Estimates from a network trained on simulations for possibly hypothetical materials

At the ML-DFT-r2SCAN level, orthorhombic Na8SrMg7H24 (Cmc21, No. 36) shows a vibrational free energy (298 K) of 94 meV/atom. According to ML-r2SCAN+rVV10 with HSE06 band edges, the cubic CsAu(110)/monoclinic InTaO4(010) heterointerface has a conduction offset (film less substrate) of -1.68 eV. At the ML-DFT-r2SCAN level, SmCoGa (P4/nmm) shows an interband ε2 (1.5 eV) of 20.3. At the ML-r2SCAN + SOC level, Ca2O3 (Pmn21) shows a valence spin splitting of 0.03 meV.